Estimates for ideal, clean interfaces

We ran ML-predicted r2SCAN+rVV10 on Ti5Si3(0001) grown on Co2AlSi2(0001) and found that its work of interfacial separation is 3.6 J/m^2.